Estimates from a network trained on simulations for materials that may not exist

ML-r²SCAN+rVV10 run on InGaSb2(100) [zincblende (110)] on trigonal SiO2(10-10) (remark: this method failed a lab check) finished: work of separation (WoS) = 1.4 J/m2
ML-r²SCAN+rVV10 run on NaF(100) on MoSi2(001) (remark: this method failed a lab check) finished: work of separation (WoS) = 0.4 J/m2
ML-r²SCAN+rVV10 run on ScAs(100) on SrHg(111) (remark: this method failed a lab check) finished: work of separation (WoS) = 1.1 J/m2
ML-r²SCAN+rVV10 run on Cmcm Zr3AlN(001) on P4/mbm Zr3Ge2(110) (remark: this method failed a lab check) finished: work of separation (WoS) = 3.4 J/m2
ML-r²SCAN+rVV10 run on PdCoO2(0001) on TaVO5(100) (remark: this method failed a lab check) finished: work of separation (WoS) = 1.7 J/m2
ML-r²SCAN+rVV10 run on Pnma PtSi(100) on I4/mmm NbPd3(112), fit 3 (remark: this method failed a lab check) finished: work of separation (WoS) = 3.7 J/m2
ML-r²SCAN+rVV10 run on Sb2Se3(100) on CdGeAs2(101) (remark: this method failed a lab check) finished: work of separation (WoS) = 0.3 J/m2
ML-r²SCAN+rVV10 run on Mg2Si(110) on MgTe2(110) (remark: this method failed a lab check) finished: work of separation (WoS) = 1.2 J/m2
ML-r²SCAN+rVV10 run on I-42d CuGaS2(110) on I41/a CaWO4(112) (remark: this method failed a lab check) finished: work of separation (WoS) = 0.7 J/m2
ML-r²SCAN+rVV10 run on hexagonal GaN(11-20) on Y2GeO5(20-1) (remark: this method failed a lab check) finished: work of separation (WoS) = 1.4 J/m2
ML-r²SCAN+rVV10 run on Cmcm BaPd(010) on P4/mmm Sr2Nb5O9(001) (remark: this method failed a lab check) finished: work of separation (WoS) = 1.3 J/m2
ML-r²SCAN+rVV10 run on Nb4N5(100) on NaTmS2(10-14) (remark: this method failed a lab check) finished: work of separation (WoS) = 1.1 J/m2
ML-r²SCAN+rVV10 run on RuSb2(110) on tetragonal HfO2(100), lattice match 4 (remark: this method failed a lab check) finished: work of separation (WoS) = 0.7 J/m2
ML-r²SCAN+rVV10 run on Li(111) on RbBr(100) (remark: this method failed a lab check) finished: work of separation (WoS) = 0.2 J/m2
ML-r²SCAN+rVV10 run on Fm-3m Au(111) on Fm-3m BaSe(100) (remark: this method failed a lab check) finished: work of separation (WoS) = 0.9 J/m2
ML-r²SCAN+rVV10 run on Ibam Ba2ZnSb2(010) on P63/mmc MoTe2(0001) (remark: this method failed a lab check) finished: work of separation (WoS) = 0.4 J/m2
ML-r²SCAN+rVV10 run on LiZnP(110) on CuGaS2(110) (remark: this method failed a lab check) finished: work of separation (WoS) = 1.2 J/m2
ML-r²SCAN+rVV10 run on CaCd2Sb2(0001) on BaSnO3(100) (remark: this method failed a lab check) finished: work of separation (WoS) = 1.1 J/m2
ML-r²SCAN+rVV10 run on Pb(100) on ZnSnO3(11-20) (remark: this method failed a lab check) finished: work of separation (WoS) = 1.1 J/m2
ML-r²SCAN+rVV10 run on CaSO4(100) on TeO2(101) (remark: this method failed a lab check) finished: work of separation (WoS) = 0.4 J/m2
ML-r²SCAN+rVV10 run on R-3c TeO3(01-12) on I-42d CuBSe2(101) (remark: this method failed a lab check) finished: work of separation (WoS) = 1.9 J/m2
ML-r²SCAN+rVV10 run on P4/mmm TiAl(110) on I-4 ZnGa2S4(100), fit 2 (remark: this method failed a lab check) finished: work of separation (WoS) = 1.5 J/m2
ML-r²SCAN+rVV10 run on Sr2Ta2O7(010) on Ca3PN(110) (remark: this method failed a lab check) finished: work of separation (WoS) = 1.0 J/m2
ML-r²SCAN+rVV10 run on PrAlO3(11-20) on GaAs(110) (remark: this method failed a lab check) finished: work of separation (WoS) = 1.2 J/m2
ML-r²SCAN+rVV10 run on BaMoO3(100) on KCl(100) (remark: this method failed a lab check) finished: work of separation (WoS) = 0.8 J/m2
ML-r²SCAN+rVV10 run on Pd3S(001) on SrF2(110), lattice match 2 (remark: this method failed a lab check) finished: work of separation (WoS) = 0.7 J/m2
ML-r²SCAN+rVV10 run on ZrSi2(010) on AlInAs2(100) [zincblende (110)] (remark: this method failed a lab check) finished: work of separation (WoS) = 1.9 J/m2
ML-r²SCAN+rVV10 run on KF(100) on LuIr2(111), lattice match 2 (remark: this method failed a lab check) finished: work of separation (WoS) = 1.1 J/m2
ML-r²SCAN+rVV10 run on GeAsSe(001) on CaGa2As2(10-14) (remark: this method failed a lab check) finished: work of separation (WoS) = 0.4 J/m2
ML-r²SCAN+rVV10 run on Pm-3n V3Sb(100) on P63/mmc AuSn(10-11) (remark: this method failed a lab check) finished: work of separation (WoS) = 2.8 J/m2
ML-r²SCAN+rVV10 run on Fm-3m TiN(100) on Fd-3m Si(100), fit 2 (remark: this method failed a lab check) finished: work of separation (WoS) = 1.4 J/m2
ML-r²SCAN+rVV10 run on Ti(10-10) on Fe4N(100) (remark: this method failed a lab check) finished: work of separation (WoS) = 5.1 J/m2